Machine-learning estimates for real and hypothetical materials (not calculations)

a-SiO2/a-HfO2 interface with Sm–Sc oxide interlayer (cation ratio 75:25) / ML-r²SCAN (remark: a learned potential made the glass; this method failed a lab check; the HfO2 is largely crystalline) / ΔVT -0.424 V